Surrogate-model predictions

Formula  Space group  Case  Functional  Remark  Transition level above valence band (+3/+2) [eV]
β-Ga2O3  C2/m  Mg on Ga's site next to interstitial Cr  ML-HSE06  shallow levels aren't counted  0.23